Machine-learning estimates, not calculations

- VB(010) with a TmIn3(100) overlayer: ML-estimated r2SCAN+rVV10 separation work 3.24 J/m2
- Im-3m W(110) on Pm-3m TiRe(110): ML-estimated r2SCAN+rVV10 separation work 7.25 J/m2
- Im-3m Li(110) on P2/c Lu2WO6(001): ML-estimated r2SCAN+rVV10 (remark: this method failed a lab check: work of separation) separation work 1.9 J/m2
- RbLaO2(0001) with a BaO2H2(001) overlayer: ML-estimated r2SCAN+rVV10 separation work 0.5 J/m2
- InI(111) with a Cu(100) overlayer: ML-estimated r2SCAN+rVV10 (remark: this method failed a lab check: work of separation) separation work 1.04 J/m2
- Ni2Si(001) with a Ta6S(001) overlayer: ML-estimated r2SCAN+rVV10 separation work 5.09 J/m2
- CrB(010) with an AuSn(10-10) overlayer: ML-estimated r2SCAN+rVV10 separation work 2.66 J/m2
- Pt2Si(101) with an AlB2-type YSi2(11-20) overlayer: ML-estimated r2SCAN+rVV10 separation work 2.82 J/m2
- TmIn3(100) with a PtSe2(0001) overlayer: ML-estimated r2SCAN+rVV10 separation work 1.29 J/m2
- C2/m Pt3Si(10-1) on Fm-3m Al(110): ML-estimated r2SCAN+rVV10 separation work 3.61 J/m2
- R-3m PtCoO2(0001) on P63/mmc Zr(0001): ML-estimated r2SCAN+rVV10 separation work 7.05 J/m2
- Al(111) with a Sr(10-10) overlayer: ML-estimated r2SCAN+rVV10 separation work 1.42 J/m2
- Pm-3m HfRu(110) on P21/m HfSe3(001): ML-estimated r2SCAN+rVV10 (remark: this method failed a lab check: work of separation) separation work 2.03 J/m2
- CrSb(10-10) with a FeCo(110) overlayer: ML-estimated r2SCAN+rVV10 separation work 3.16 J/m2
- R-3m Sb2Te3(0001) on P-3c1 Mg4Nb2O9(0001): ML-estimated r2SCAN+rVV10 separation work 0.42 J/m2
- Ni(100) with a TiW(100) [bcc (100)] overlayer: ML-estimated r2SCAN+rVV10 separation work 4.72 J/m2